amorphous Zr54Y27Bi19 oxide | ML-r²SCAN+rVV10 (remark: a learned potential made the glass) | gravimetric density 6.12 g/cm^3
Fm-3m Rb2Te(110) on F-43m InSb(100) | ML-r²SCAN+rVV10 with HSE06 band edges | VBO (Rb$_2$Te relative to InSb) -1.38 eV
YPuI homobilayer | ML-r²SCAN+rVV10 (remark: this method failed a lab check) | energy per unit area required to separate the layers 0.310 J m-2
BaAl$_2$Fe$_2$O$_7$ [I4/mmm, no. 139] | ML-r2SCAN | ΔE$_f$ -2.60 eV per atom
interface of InGaP (In content 75%) with GaAsSb (Sb content 12.5%), (001) orientation, at the in-plane lattice constant of InP | ML-HSE06 + SOC (remark: this method failed a lab check) | VBO (In$_{0.75}$Ga$_{0.25}$P relative to GaAs$_{0.875}$Sb$_{0.125}$) -0.60 eV
praseodymium metaborate (PrB$_3$O$_6$) [C2/c, no. 15], (110) face | an ML model of the study of adsorption in HSE06+D4 (starting from r²SCAN's structures) | adsorption energy of carbon from HSE06 with the D4 dispersion correction 4.80 eV
Zn3Sc on amorphous HfO2 | ML-r2SCAN (remark: a learned potential made the glass) | rigid work of separation 2.52 J m-2
LuHf$_2$C$_3$ [C2/m, no. 12], (021) face | ML-r2SCAN | work function Φ 3.67 eV
In(110)/FeB(210) stack | ML-r²SCAN+rVV10 (remark: this method failed a lab check) | work per unit area to separate the interface into two free surfaces 1.83 J m-2
C$_8$H$_{12}$CuBr$_4$O$_6$Ta$_2$ [P2$_1$/c, no. 14] | ML-r²SCAN+rVV10 | electron effective mass m* 25.3 m_0
Ag2SiTe4 [I-42m] | ML-HSE06 | estimated band gap 0.00 eV
Fe-B-Hf amorphous alloy (21 at.% B and 16 at.% Hf, balance Fe) | ML-r2SCAN (remark: a learned potential made the glass; the modulus is about 15% above a fully relaxed glass's) | Young's modulus (Y) 158 GPa
1L ZrS$_3$ contacted by TaC(100) | ML-r²SCAN+rVV10 with HSE06 band edges (remark: this method failed a lab check) | n-type SBH 0.01 eV
HfSe$_2$(0001)/KNdTe$_2$(10-14) heterostructure | ML-r²SCAN+rVV10 with HSE06 band edges (remark: 4f levels left out) | VBO (HfSe$_2$ relative to KNdTe$_2$) -0.87 eV
CoCrWO6 [P312], temperature: 300 | ML-r2SCAN | isotopically pure average lattice thermal conductivity at 300 K (r2SCAN, BTE) 19.6 W/m·K
Tl$_2$YInI$_6$ [R3, no. 146], (0001) face | ML-r²SCAN+rVV10 | IP 5.49 eV